Neural-network predictions for real and hypothetical materials (not simulated directly)

We ran ML-r²SCAN+rVV10 on the (01-1) facet of Li2SiF8 (space group P-1, triclinic) (from the bulk band edges) and found that its valence band maximum below the vacuum level is 10.31 eV.
We ran ML-DFT (r2SCAN) on LaPt5 deposited on BeTe(001) and found that its interfacial energy σ is 0.28 J m-2.
When an oxygen self-interstitial in A-type promethium oxide is calculated with ML-hybrid DFT (HSE06) (remark: further charges may be stable; 4f levels left out), the charge-state transition level (0/+) referenced to the VBM is 0.46 eV.
When antimony on the zinc site in BeZnSi2As4 (space group I-4, tetragonal) is calculated with an ML model of the study of a defect (r²SCAN, against HSE06's band edges) (remark: further charges may be stable), the mid-gap defect formation energy in the most favourable chemical-potential limit is 2.03 eV.
When the (0001) facet of Na2Sc6InTeSe11 (space group R-3m, rhombohedral) is calculated with ML-r²SCAN+rVV10, the electron work function is 5.70 eV.
When a-Ge-Hf-O (cation ratio Ge:Hf = 69:31) is calculated with ML-r²SCAN+rVV10 (remark: a learned potential made the glass), the tensile modulus is 72 GPa.
When Mg2Fe9Ge7 (space group P-3m1, trigonal) is calculated with ML-DFT (r2SCAN), the ρ(300 K) is 102 μΩ cm.
When the (11-1) surface of Sc3Fe3N (space group C2/m) is calculated with ML-DFT (PBEsol), the electron work function is 3.17 eV.
When the (001) facet of RbLiCa3O4 (space group Cm, monoclinic) is calculated with ML-DFT (r2SCAN), the surface energy γ is 0.44 J m-2.
We ran ML-r²SCAN+rVV10 on Ti(0001) on Ta2C(01−11) (anti-CdI2 structure) (remark: this method failed a lab check) and found that its work of interfacial separation per unit area is 4.61 J m-2.
We ran ML-DFT (r2SCAN) on the (0001) facet of ScSbN (space group P3m1, trigonal) and found that its electron work function is 4.57 eV.
We ran ML-r²SCAN+rVV10 with HSE06 band edges on hexagonal K3As(0001) deposited on cubic Na2S(110) and found that its valence band offset ΔEv (positive if lower in Na2S) is 2.36 eV.
When TiN(001) on CaO(110) (rock salt structure) is calculated with ML-r²SCAN+rVV10 with HSE06 band edges, the n-type Schottky barrier is 1.40 eV.
We ran ML-r²SCAN+rVV10 on amorphous gallium barium oxide (Ga0.86Ba0.14O1.43) (remark: a learned potential made the glass) and found that its material density is 5.16 g cm⁻³.
When Ir and Sn on each other's sites in IrSn (space group P-1) (charge: 0) is calculated with ML-DFT (r2SCAN), the defect formation energy E_form of a closely spaced antisite pair is 2.74 eV.
When CaSiO3 (calcium metasilicate) (space group C2/c, monoclinic) is calculated with ML-DFT (r2SCAN), the static dielectric constant κ is 8.5.
We ran ML-HSE06 with spin–orbit coupling on In0.25Al0.625Ga0.125As/AlAs on AlAs0.75P0.25(001) (remark: this method failed a lab check) and found that its valence band offset ΔEv (positive if lower in AlAs) is 0.34 eV.
We ran ML-r²SCAN+rVV10 with HSE06 band edges on the cubic Au(100)/tetragonal CdZnTe2(100) [zincblende (110)] interface (remark: this method failed a lab check) and found that its n-type Schottky barrier is 0.83 eV.
When Mo3Si deposited on GaN(000-1) is calculated with ML-r²SCAN with HSE06 band edges (remark: this method failed a lab check), the n-type Schottky barrier is 0.58 eV.
We ran ML-DFT (r2SCAN) on the (101) facet of Ba2RhSbO6 (space group I4/m, tetragonal) (from the bulk band edges) and found that its valence band maximum below the vacuum level is 3.68 eV.
When the Ge_S + S_Ge antisite pair in GeS2O6 (space group Cc, monoclinic) (charge: 0) is calculated with ML-DFT (r2SCAN), the defect formation energy E_form of a closely spaced antisite pair is 2.37 eV.
When PdSn3 deposited on ZnO(000-1) is calculated with ML-r²SCAN with HSE06 band edges (remark: this method failed a lab check), the n-type Schottky barrier is 0.27 eV.
We ran ML-r²SCAN+rVV10 on amorphous tin zinc gallium hafnium oxide (Sn0.47Zn0.25Ga0.18Hf0.1O1.66) (remark: a learned potential made the glass) and found that its material density is 6.56 g cm⁻³.
We ran ML-DFT (r2SCAN) on Zr4Sc4InAsSe11 (space group R-3m, rhombohedral) and found that its bulk modulus B is 34.9 GPa.
We ran ML-DFT (r2SCAN) on the (110) facet of Ni4CoGe (space group P42/mmc, tetragonal) and found that its electron work function is 4.62 eV.
We ran ML-r²SCAN+rVV10 on (NF4)(BF4) (space group P-43m) and found that its electron effective mass is 2.30 m0.
When InAl2As3 (space group Cc, monoclinic) is calculated with ML-DFT (r2SCAN), the static dielectric constant κ is 11.4.
When trigonal AgScSe2(10-12) deposited on trigonal SrMg2As2(0001) is calculated with ML-r²SCAN+rVV10 with HSE06 band edges, the valence band offset ΔEv (positive if lower in SrMg2As2) is -0.07 eV.
When a dilute Co solute in Sn (space group I41/amd) is calculated with ML-DFT (r2SCAN), the dissolution energy from the elemental solute is 1.30 eV.
We ran ML-DFT (r2SCAN) on ThAl (space group Pm-3m) and found that its bulk modulus B is 74 GPa.
When a Na(110) coating on HfSiO4(101) (zircon type) is calculated with ML-r²SCAN+rVV10 with HSE06 band edges, the n-type Schottky barrier is 2.29 eV.
We ran ML-DFT (r2SCAN) on Y2SnIr2 (space group P-3m1) and found that its predicted band-gap energy is 0.00 eV.